{"formula": "tetragonal Mo8PaTbNa8O32", "sg": "I-4, #82", "xc": "ML-HSE06", "remark": "4f levels left out", "estimated band gap [eV]": 5.0}